Read every value below as a machine-learned estimate of what the stated method would give, not as a calculation or measurement. Some random noise has been added.

ML-HSE06 interstitial trapping energy (energy before capture minus energy after, neutral charge states throughout) for the H interstitial held at the dopant-decorated vacancy Zn4V in silicon: 1.8 eV.
The bulk-to-interface segregation energy that ML-r2SCAN assigns to one In atom in place of a host Si atom located at the Si(110)/VGe2 boundary (remark: an idealized interface) is -1.1 eV.
Based on ML-HSE06, the pair binding energy for the first-neighbour pair formed by the Co_Ga substitutional defect and one Sc atom in an interstitial position in zinc-blende GaP (remark: all defects neutral) is estimated at 1.61 eV.
Note that the ML-r2SCAN segregation energy (minimum dopant energy over interface sites minus its energy within the semiconductor) for the F_i defect in the interfacial region of NbGe2/Si(110) (remark: an idealized interface) is -1.5 eV.
Estimated dopant segregation energy (positive if the dopant prefers the semiconductor interior to every interface site) for Bi occupying one Ge site at the Zn/Ge(001) interface (remark: an idealized interface) (ML-r2SCAN): -1.7 eV.
Evaluating the defect binding energy (pair and separate parts all uncharged, positive means bound) for a single Nb atom replacing Mo directly beside Ge occupying one Mo site in monolayer MoSe2 with ML-HSE06 gives 0.6 eV.
When an interface between ScPd3 and Si(001) containing one Mn atom in an interstitial position (remark: an idealized interface) is treated with ML-r2SCAN, the segregation energy (final minus initial energy as the dopant leaves the semiconductor interior for the best interface site) is -1.47 eV.
Within ML-r2SCAN+rVV10, the work of separation (relaxed separated slabs minus the joined interface, per unit area, with the impurity on its preferred side) for TiN(001) on ZrO2(100) (polar orthorhombic hafnia structure) with 3.1 Cl atoms per square nanometre trapped beneath the film (remark: this method failed a lab check: a work of adhesion's change between two substrates) comes to 0.8 J/m2.
ML-HSE06 | a pair of adjacent defects in La2O3 (P-3m1) comprising H occupying one O site and interstitial O | complex binding energy (sum of the two neutral formation energies minus that of the neutral pair) | about 2.37 eV
For a system consisting of Li at an interstitial site at the Ge(110) face beneath a layer of Zr5Si3 (remark: an idealized interface), the ML-r2SCAN interfacial segregation energy (energy at the preferred interface site, taking the semiconductor interior as zero) is about -1.2 eV.
ML-r2SCAN+rVV10 | an overlayer of Ag(111) on RuO2(101) (rutile structure) with Cl at 11.3 atoms per nm² at the buried interface (remark: this method has passed no lab check, and failed one on pairs that react) | relaxed work of adhesion | 1.1 J/m2
With ML-r2SCAN, the best-site segregation energy for P substituting for Si at the boundary between SiGe(001) and a film of HfGe (FeB type) (remark: an idealized interface) is -1.6 eV.
ML-HSE06 puts the full dissociation energy (cost of separating the cluster into a vacancy and individual dopants, all neutral) for a cluster of two P and two In substituted next to a vacancy in Si at about 6.17 eV.
ML-r2SCAN puts the segregation energy per atom (most stable interface position minus a position inside the semiconductor) for Ga on a host lattice site at the interface of Si(001) with an overlayer of amorphous ErLaO3 (remark: an idealized interface; a learned potential made the glass) at about -0.09 eV.
ML-r2SCAN predicts the segregation energy (minimum dopant energy over interface sites minus its energy within the semiconductor) for N on the Si sublattice where RuO2 (rutile type) meets Si(001) (remark: an idealized interface) to be -2.7 eV.
Property: work of separation (relaxed separated slabs minus the joined interface, per unit area, with the impurity on its preferred side); system: the NiAl(110)/VSi2(11-21) (C40 structure) stack with 11.4 atoms/nm² of N between the layers (remark: not checked against measurements); ML-r2SCAN value: 0.8 J/m2.
Estimated pair dissociation energy (energy needed to split the neutral pair into isolated neutral defects) for a single Ta adatom with one Al atom adsorbed on the sheet as its nearest neighbour in monolayer MoS2 (ML-HSE06): about 2.3 eV.
The pair binding energy obtained with ML-HSE06 for an interstitial H atom paired with the Cu_B substitutional defect at nearest-neighbour distance in cubic BN (remark: all defects neutral) is about 4.0 eV.
